# Values estimated by a neural network for materials that may not exist

Calculations on Cu₃Au (111) deposited on YVO₄ (100) (zircon type) with ML-r2SCAN+rVV10 with HSE06 band edges yield a φ_Bn of 0.42 eV.